Surrogate-model predictions

When a potassium–tungsten defect pair (K_i–W_In) in InGaZnO4 in P2/m, monoclinic (an ordered alloy) is calculated with ML-predicted DFT-HSE06, the binding energy of the complex for W_In^•• + K_i^• ⇌ (W_In–K_i)^••• (energy cost of separating the pair) is -0.57 eV.
We ran surrogate DFT-HSE06 on Ca on Ga's site next to Re on Ga's site in beta-Ga2O3 in C2/m and found that its binding energy of the complex for Ca_Ga′ + Re_Ga^× ⇌ (Ca_Ga–Re_Ga)′ (energy cost of separating the pair) is 0.14 eV.
When In on La's site next to Zn on Al's site in rhombohedral LaAlO3 in R-3c is calculated with ML-estimated DFT-HSE06, the binding energy of the complex for In_La^× + Zn_Al^× ⇌ (In_La–Zn_Al)^× (energy cost of separating the pair) is 0.23 eV.
When In on C's site next to Se on C's site in 4H-SiC in P63mc is calculated with surrogate DFT-HSE06, the binding energy of the complex for Fermi level at the valence band maximum (energy cost of separating the pair) is -0.82 eV.
When Sc on Zr's site next to Si on Zr's site in HfZrO4 in Pc (an ordered alloy) is calculated with ML-predicted DFT-HSE06, the binding energy of the complex for Fermi level at the conduction band minimum (energy cost of separating the pair) is -0.11 eV.
When a vacancy–lithium defect pair (Vac_Cd–Li_Cd) in zincblende CdTe in F-43m, cubic is calculated with surrogate DFT-HSE06, the binding energy of the complex for Li_Cd′ + Vac_Cd′′ ⇌ (Li_Cd–Vac_Cd)′′′ (energy cost of separating the pair) is -0.62 eV.
We ran ML-estimated DFT-HSE06 on a selenium–calcium defect pair (Se_O–Ca_Hf) in monoclinic HfO2 in P2_1/c, monoclinic and found that its binding energy of the complex for Ca_Hf^× + Se_O^•••• ⇌ (Ca_Hf–Se_O)^•••• (energy cost of separating the pair) is 2.92 eV.
When a gallium–arsenic defect pair (Ga_W–As_Se) in 2H-WSe2 in P6_3/mmc, hexagonal is calculated with ML-DFT-HSE06, the binding energy of the complex for As_Se^× + Ga_W^• ⇌ (As_Se–Ga_W)^• (energy cost of separating the pair) is 0.61 eV.
When germanium diffusing interstitially in zircon-type ZrSiO4 in I4_1/amd, tetragonal (q = 0) is calculated with ML-predicted DFT-HSE06, the migration barrier is 0.45 eV.
We ran surrogate DFT-r2SCAN on chlorine diffusing interstitially in hexagonal La2O3 in P-3m1, trigonal (q = +3) and found that its migration barrier is 1.56 eV.
When a silicon–sodium defect pair (Si_Sn–Na_Sn) in rutile SnO2 in P4_2/mnm, tetragonal is calculated with surrogate DFT-HSE06, the binding energy of the complex for Fermi level at the conduction band minimum (energy cost of separating the pair) is 0.51 eV.
When Ta migration by the interstitial mechanism in GaAs in F-43m (zinc-blende, charge +5) is calculated with ML-estimated DFT-r2SCAN, the migration barrier is 2.6 eV.